Rough figures, taken from calculations and perturbed at random

[approximate HSE06] α-GaN, Fe_Ga–Cd_Ga complex: binding energy for neutral pair from neutral constituents (energy cost of separating the pair) = 0.47 eV
[approximate HSE06] A-type La2O3, Sr_La–Sr_La complex (remark: the host may rearrange around Sr_La–Sr_La(0)): transition level (2-/0) above Ev = 1.56 eV
[approximate HSE06] cubic O3Y2, O_i–Zr_Y complex: binding energy for (Zr_Y–O_i)^2+ from Zr_Y^+ + O_i^+ (energy cost of separating the pair) = -0.01 eV
[approximate HSE06] tetragonal O3SrTi (#140), Sc_Ti–Nb_Ti complex (remark: sensitive to the host's soft mode; the perfect host can distort, which the reference lacks): binding energy for neutral pair from neutral constituents (energy cost of separating the pair) = 2.96 eV
[approximate HSE06] ZrSiO4 (I41/amd), N migration by the interstitial mechanism, zircon-type, charge -3: energy barrier for three-dimensional migration = 1.67 eV
[approximate HSE06] Si-I, O_i–Te_Si complex: binding energy for neutral pair from neutral constituents (energy cost of separating the pair) = -0.13 eV
[approximate HSE06] bixbyite In2O3 (Ia-3), N on O's site next to W on In's site (remark: the host may rearrange around N_O–W_In(+5); N_O–W_In(+5) may not be converged): binding energy for (N_O–W_In)^5+ from N_O^2+ + W_In^3+ (energy cost of separating the pair) = -1.36 eV
[approximate HSE06] 4H-CSi, C_i–Mg_Si complex (remark: Mg_Si–C_i can rearrange into a lower defect): binding energy for (Mg_Si–C_i)^2- from Mg_Si^2- + C_i^0 (energy cost of separating the pair) = 0.85 eV
[approximate HSE06] GaInO4Zn (#10), V_O–V_In complex, alloy with ordered site occupancy (remark: the host may rearrange around v_In–v_O(+2); a lower state of v_In–v_O(+2) may be missing): transition level (0/2+) above Ev = 1.09 eV
[approximate HSE06] ordered Hf0.5Zr0.5O2 (#7), H_i–Sr_Hf complex, alloy with ordered site occupancy: binding energy for (Sr_Hf–H_i)^- from Sr_Hf^2- + H_i^+ (energy cost of separating the pair) = 0.61 eV
[approximate HSE06] rutile O2Ti, migration of the Pt interstitial, doubly positive: migration energy (Em) parallel to [0 0 1] = 1.25 eV
[approximate HSE06] beta-Ga2O3 (#12), Zn_Ga–Al_Ga complex: donor level (0/+) above Ev = 0.94 eV
[approximate HSE06] ferroelectric orthorhombic HfO2, O_i–F_O complex (remark: the host may rearrange around F_O–O_i(-3)): binding energy for (F_O–O_i)^3- from F_O^- + O_i^2- (energy cost of separating the pair) = 0.8 eV
[approximate r2SCAN] rhombohedral LiO3Ta, migration of the Pt interstitial, doubly positive: energy barrier for three-dimensional migration = 0.95 eV
[approximate HSE06] hexagonal GeO2, H_i–F_O complex (remark: the host may rearrange around H_i(-1)): binding energy for EF at the CBM (energy cost of separating the pair) = -0.09 eV
[approximate HSE06] zinc-blende Si0.5Ge0.5 (#216), P_Ge–P_Ge complex, alloy with ordered site occupancy (remark: P_Ge–P_Ge(0) can rearrange into a lower defect; P_Ge–P_Ge can rearrange into a lower defect): binding energy for neutral pair from neutral constituents (energy cost of separating the pair) = 0.34 eV
[approximate r2SCAN] MgO (Fm-3m), Au migration by the interstitial mechanism, rock-salt, charge +1: energy barrier for three-dimensional migration = 0.17 eV
[approximate HSE06] alpha-Al2O3 (#167), Y_Al–La_Al complex: acceptor level (-/0) above Ev = 7.62 eV
[approximate HSE06] B4 OZn, F_O–Al_Zn complex: binding energy for EF at midgap (energy cost of separating the pair) = -0.47 eV
[approximate HSE06] m-O2Zr, N_O–Hf_Zr complex: transition level (2+/4+) below Ec = 3.92 eV
[approximate r2SCAN] orthorhombic F3Y, migration of the Zr interstitial, doubly positive, unpaired electrons: 2 (remark: If the spin changes on the way, to 0 unpaired electrons, the barrier in r2SCAN could be as low as 1.15 eV, or lower if opposite spins part; If the spin changes on the way, to 0 unpaired electrons, the barrier in HSE06 could be as low as 1.09 eV, or lower if opposite spins part): migration energy (Em) parallel to [0 1 0] = 1.19 eV
[approximate HSE06] α-quartz SiO2 (P3221), Ga on Si's site next to P on Si's site (remark: the host may rearrange around Ga_Si–P_Si(-2)): binding energy for (Ga_Si–P_Si)^2- from Ga_Si^- + P_Si^- (energy cost of separating the pair) = -0.48 eV
[approximate HSE06] h-BN (#194), Be_B–Be_B complex: binding energy for (Be_B–Be_B)^0 from Be_B^0 + Be_B^0 (energy cost of separating the pair) = 0.56 eV
[approximate HSE06] cubic TeZn, P_Te–Cl_Te complex (remark: the host may rearrange around Cl_Te–P_Te(-2)): transition level (2-/0) above Ev = 2.22 eV